Machine-learning estimates, not calculations

Crystal & Theory & Remark & Work of separation [J/m2] \\
\hline
NdCd(100) (Pm$\bar{3}$m)/CaCl$_2$(110) (Pnnm) stack & ML-predicted r²SCAN+rVV10 & this method failed a lab check: work of separation & 0.57 \\
Si$_3$N$_4$(11$\bar{2}$0) (P6$_3$/m)/TiNiSn(110) (F$\bar{4}$3m) stack & ML-predicted r²SCAN+rVV10 & - & 2.52 \\
BaTe$_2$(112) (I4/mcm)/ZnSe(110) (F$\bar{4}$3m) stack & ML-predicted r²SCAN+rVV10 & - & 0.54 \\
I4/mcm Fe2B(101) on Pmmn TaNi3(100) & ML-predicted r²SCAN+rVV10 & - & 4.35 \\
Ag(110) (Fm$\bar{3}$m)/TlBiS$_2$(10$\bar{1}$1) (R$\bar{3}$m) stack & ML-predicted r²SCAN+rVV10 & this method failed a lab check: work of separation & 0.9 \\
NbRh$_3$(111) (Pm$\bar{3}$m)/NdAlO$_3$(0001) (R$\bar{3}$c) stack & ML-predicted r²SCAN+rVV10 & this method failed a lab check: work of separation & 1.66 \\
Co$_2$Al$_9$(101) (P2$_1$/c)/SnF$_3$(111) (Fm$\bar{3}$m) stack & ML-predicted r²SCAN+rVV10 & this method failed a lab check: work of separation & 1.44 \\
Co$_2$Si(100) (Pnma)/TlF$_3$(101) (Pnma) stack & ML-predicted r²SCAN+rVV10 & this method failed a lab check: work of separation & 3.25 \\
SrPd$_5$(10$\bar{1}$0) (P6/mmm)/InTe(100) (Fm$\bar{3}$m) stack & ML-predicted r²SCAN+rVV10 & - & 2.22 \\
Ta(110) (Im$\bar{3}$m)/InGaSb$_2$(112) (P$\bar{4}$m2) [zincblende (110)] stack & ML-predicted r²SCAN+rVV10 & this method failed a lab check: work of separation & 2.39 \\
SrMg$_2$Sb$_2$(0001) (P$\bar{3}$m1)/MgB$_9$N(0001) (R$\bar{3}$m) stack & ML-predicted r²SCAN+rVV10 & - & 1.01 \\
thortveitite-type Y$_2$Si$_2$O$_7$(111) with a Ni(001) overlayer & ML-predicted r²SCAN+rVV10 & this method failed a lab check: a work of adhesion's change between two substrates & 1.22 \\
TiB$_2$(10$\bar{1}$1) (P6/mmm)/TeO$_2$(101) (P4$_1$2$_1$2) stack & ML-predicted r²SCAN+rVV10 & this method failed a lab check: work of separation & 1.79 \\
Ru$_5$Si$_3$(110) (Pbam)/ScRh$_3$(110) (Pm$\bar{3}$m) stack & ML-predicted r²SCAN+rVV10 & - & 4.95 \\
TaB$_2$(10$\bar{1}$1) (P6/mmm)/Y$_6$WO$_{12}$(10$\bar{1}$1) (R$\bar{3}$) stack & ML-predicted r²SCAN+rVV10 & this method failed a lab check: work of separation & 1.39 \\
HoN(100) (Fm$\bar{3}$m)/Zr$_3$GeO$_8$(001) (I$\bar{4}$2m) stack & ML-predicted r²SCAN+rVV10 & - & 1.81 \\